{"formula": "Zn2Ti3O8", "sg": "No. 12", "xc": "ML-r2SCAN+U and HSE06", "ionic dielectric constant": 49}
{"formula": "Cs3Sb2I9", "sg": "P-1", "xc": "ML-r2SCAN and r2SCAN+rVV10", "ionic dielectric constant": 6.8}
{"formula": "V3Cr2Co4Sn3O18", "sg": "No. 8", "xc": "ML-r2SCAN+U and HSE06", "ionic dielectric constant": 7.4}
{"formula": "Ag2FePO4", "sg": "No. 1", "xc": "ML-r²SCAN", "ionic dielectric constant": 7.3}
{"formula": "CaGaFeCrO6", "sg": "Pc", "xc": "ML-r2SCAN+U and HSE06", "ionic dielectric constant": 24.6}
{"formula": "KCo3(SeO4)2(OH)6", "sg": "No. 166", "xc": "ML-r2SCAN+U and HSE06", "ionic dielectric constant": 3.08}
{"formula": "Ca3LaIrO6", "sg": "No. 167", "xc": "ML-r²SCAN", "ionic dielectric constant": 14.3}
{"formula": "InGaAsP", "sg": "R3m", "xc": "ML-r2SCAN and r2SCAN+rVV10", "ionic dielectric constant": 2.56}
{"formula": "Ca12Si3O16(OH)4", "sg": "P-4", "xc": "ML-r²SCAN", "ionic dielectric constant": 12.0}
{"formula": "Ag3NbTe4", "sg": "P-43m", "xc": "ML-r2SCAN and r2SCAN+rVV10", "ionic dielectric constant": 0.47}
{"formula": "RbTiO(AsO4)", "sg": "Pna21", "xc": "ML-r²SCAN", "ionic dielectric constant": 12.3}
{"formula": "NaMgF3", "sg": "Pnma", "xc": "ML-r2SCAN+U and HSE06", "ionic dielectric constant": 4.9}
{"formula": "Y2O5", "sg": "No. 12", "xc": "ML-r2SCAN and PBEsol+U", "ionic dielectric constant": 9.1}
{"formula": "Ba2UTeO8", "sg": "No. 14", "xc": "ML-r²SCAN", "ionic dielectric constant": 10.2}
{"formula": "V3(PO4)2", "sg": "P21/c", "xc": "ML-r2SCAN+U and HSE06", "ionic dielectric constant": 2.81}
{"formula": "LiPrMo3O8", "sg": "No. 156", "xc": "ML-r2SCAN+U", "ionic dielectric constant": 10.7}
{"formula": "SrBiFeSnO6", "sg": "No. 7", "xc": "ML-r2SCAN+U and HSE06", "ionic dielectric constant": 34.3}
{"formula": "RbI(SrO2)2", "sg": "No. 43", "xc": "ML-r²SCAN", "ionic dielectric constant": 6.7}
{"formula": "Pd3PtS4Cl8", "sg": "No. 13", "xc": "ML-r2SCAN+rVV10 and HSE06", "ionic dielectric constant": 1.19}
{"formula": "Ba6AsP2Cl3O12", "sg": "No. 9", "xc": "ML-r²SCAN", "ionic dielectric constant": 9.6}
{"formula": "SrCo(PO4)2", "sg": "No. 148", "xc": "ML-r2SCAN+U and HSE06", "ionic dielectric constant": 8.8}
{"formula": "La2UTeO8", "sg": "P21/c", "xc": "ML-r²SCAN", "ionic dielectric constant": 15.4}
{"formula": "Sr2Al6GeBi6O21", "sg": "No. 155", "xc": "ML-r²SCAN", "ionic dielectric constant": 17.6}
{"formula": "RbKAgBi", "sg": "No. 38", "xc": "ML-r2SCAN and r2SCAN+rVV10", "ionic dielectric constant": 3.96}
{"formula": "Ba2Mn3Cu2MoO10", "sg": "C2", "xc": "ML-r2SCAN+U and HSE06", "ionic dielectric constant": 14.2}
{"formula": "chalcopyrite BeGeP2", "xc": "ML-r²SCAN", "ionic dielectric constant": 1.07}
{"formula": "Ca2Mg5Ge8O22F2", "sg": "No. 12", "xc": "ML-r²SCAN", "ionic dielectric constant": 6.2}
{"formula": "TePt2SeI2Cl2", "sg": "No. 2", "xc": "ML-r2SCAN and r2SCAN+rVV10", "ionic dielectric constant": 4.23}
{"formula": "BaHgGeS4", "sg": "Ama2", "xc": "ML-r2SCAN and r2SCAN+rVV10", "ionic dielectric constant": 5.7}
{"formula": "BiAs7O19", "sg": "No. 188", "xc": "ML-r²SCAN", "ionic dielectric constant": 10.8}
{"formula": "Ni2GeO4", "sg": "P-1", "xc": "ML-r2SCAN+U and HSE06", "ionic dielectric constant": 5.2}
{"formula": "sulvanite-type copper vanadium selenide", "xc": "ML-r²SCAN", "ionic dielectric constant": 0.433}